Estimates for ideal, clean interfaces

{"compound": "LiTaO3(11−20) with a Cu(001) overlayer", "method": "ML-estimated r²SCAN+rVV10", "remark": "this method failed a lab check: a work of adhesion's change between two substrates", "interface separation energy [J m-2]": 0.97}
{"compound": "HfH2(101)/Ba2SnO4(001) junction", "method": "ML-estimated r²SCAN+rVV10", "remark": "this method failed a lab check: work of separation", "work of separation per unit area [J m-2]": 0.81}
{"compound": "K2SO4(100)/La4Ti3O12(0001) junction", "method": "ML-estimated r²SCAN+rVV10", "work of separation per unit area [J m-2]": 0.86}
{"compound": "VIr3(111)/NbPd3(112) junction", "method": "ML-estimated r²SCAN+rVV10", "work of separation per unit area [J m-2]": 5.22}
{"compound": "Pna21 BiInO3(010) on I23 Bi12GeO20(110)", "method": "ML-estimated r²SCAN+rVV10", "work of separation per unit area [J m-2]": 0.75}
{"compound": "Mg(10-11)/BaMg2P2(0001) junction", "method": "ML-estimated r²SCAN+rVV10", "remark": "this method failed a lab check: work of separation", "work of separation per unit area [J m-2]": 0.76}
{"compound": "W2B(211)/Ag(100) junction", "method": "ML-estimated r²SCAN+rVV10", "work of separation per unit area [J m-2]": 2.69}
{"compound": "NbC(100)/TmIn3(100) junction", "method": "ML-estimated r²SCAN+rVV10", "work of separation per unit area [J m-2]": 2.21}
{"compound": "NbP(101)/PtGe2(010) junction", "method": "ML-estimated r²SCAN+rVV10", "work of separation per unit area [J m-2]": 2.29}
{"compound": "NaTaO3(001) with a Rh(001) overlayer", "method": "ML-estimated r²SCAN+rVV10", "remark": "this method failed a lab check: a work of adhesion's change between two substrates", "interface separation energy [J m-2]": 1.39}
{"compound": "Cmcm LaRh(010) on Fm-3m Co2FeAl(110)", "method": "ML-estimated r²SCAN+rVV10", "work of separation per unit area [J m-2]": 2.58}
{"compound": "CaMoO4(001) with a CoAl(110) overlayer", "method": "ML-estimated r²SCAN+rVV10", "remark": "this method failed a lab check: a work of adhesion's change between two substrates", "interface separation energy [J m-2]": 1.06}
{"compound": "YNi2(111)/Pb(110) junction", "method": "ML-estimated r²SCAN+rVV10", "work of separation per unit area [J m-2]": 2.28}
{"compound": "C2/m GaTe(20-1) on Pmc21 AlGaN2(010) [wurtzite (10-10)]", "method": "ML-estimated r²SCAN+rVV10", "work of separation per unit area [J m-2]": 0.34}
{"compound": "RbYS2(11-20)/TiO2(100) (P42/mnm) junction", "method": "ML-estimated r²SCAN+rVV10", "work of separation per unit area [J m-2]": 0.48}
{"compound": "HfH2(101)/BaMg2As2(0001) junction", "method": "ML-estimated r²SCAN+rVV10", "remark": "this method failed a lab check: work of separation", "work of separation per unit area [J m-2]": 0.89}